ML estimates for materials that may not exist.

With ML-r2SCAN+rVV10, we obtain for amorphous Zn₀.₄₈Si₀.₂₈Sn₀.₂₄O₁.₅₂ (remark: a learned potential made the glass) an energy of formation ΔE_f of -2.07 eV per atom.